* ThSi2S6 (space group P42/m): ML-r²SCAN+rVV10 highest phonon frequency 608 cm-1
* ordered LiAlTe1.5Se0.5 (space group #5): ML-HSE birefringence 0.033
* CsKSnSe3 (space group #2): ML-r²SCAN + SOC r2SCAN gap with the coupling 2.11 eV
* Sr2AuRuO6 (space group #14), T = 300 K: ML-r²SCAN lattice thermal conductivity in 100 nm grains 2.12 W/(m K)
* NaMnCl4 (space group #15): ML-r²SCAN+rVV10 shifted to the HSE06 gap Abbe number 9.0
* SrLaAl3O7 (space group Cmm2): ML-r²SCAN hole Frohlich coupling 8.1
* Ce2N2S (space group #15): ML-r²SCAN shifted to the HSE06 gap efficiency of an ideal solar cell 0.5 μm thick by direct absorption 20.2 %
* KNaSrCl4 (space group Imma): ML-r²SCAN+rVV10 shifted to the HSE06 gap onset of direct absorption at 10 per μm 7.22 eV
* C14H14BrNO5 (space group #4): ML-r²SCAN + SOC r2SCAN gap with the coupling 3.26 eV
* YCuSn2 (space group #129): ML-r²SCAN universal anisotropy index 0.271
* C10H18O6Zn (space group #14): ML-r²SCAN r2SCAN gap without the coupling 3.24 eV
* HfMg15Zn14Ni3 (space group #123): ML-r²SCAN states at Fermi level 0.318 per eV per atom